Surrogate-model predictions

{"formula": "cubic BN", "case": "Y occupying one B site next to the B monovacancy", "xc": "ML-predicted HSE06", "neutral binding energy [eV]": 2.24}
{"formula": "anatase TiO2", "sg": "I41/amd", "case": "Li substituting for Ti paired with a Mn interstitial", "xc": "ML-estimated HSE06", "fixed-charge binding energy (q = +1) [eV]": 2.44}
{"formula": "Hf0.5Zr0.5O2 in hafnia's polar orthorhombic form, with Hf and Zr in alternate (001) planes", "case": "Si_Zr-Mn_i pair", "xc": "ML-predicted HSE06", "defect-pair binding energy for Si_Zr(0) + Mn_i(+3) → Si_Zr–Mn_i(+3) [eV]": 1.74}
{"formula": "α-Al2O3", "case": "V_Al-V_Al pair", "xc": "ML-HSE06", "binding energy of the pair in charge state +1 [eV]": 1.28}
{"formula": "wurtzite ZnO", "case": "complex of As on the Zn site and a Zn_i interstitial", "xc": "surrogate HSE06", "neutral binding energy [eV]": 0.5}
{"formula": "diamond (C)", "case": "nearest-neighbor pair of a Li atom at an interstitial site and an extra, interstitial Cu atom", "xc": "surrogate HSE06", "binding energy (Fermi level at mid-gap) [eV]": 0.46}
{"formula": "SiGe, ordered as zinc blende (the real alloy is random)", "case": "Sb on Si's site next to interstitial F", "xc": "ML-predicted HSE06", "pair binding energy at total charge +2 [eV]": -0.32}
{"formula": "4H-SiC", "case": "Al_Si-N_i pair", "xc": "estimated HSE06", "pair binding energy at total charge 0 [eV]": 1.03}